compound & symmetry & system & method & tunnelling contribution as a percentage of thermal conductivity \\
\hline
Ba2MnZrO6 & Fm-3m & at 300 K & ML-r2SCAN+U & 4.0 \\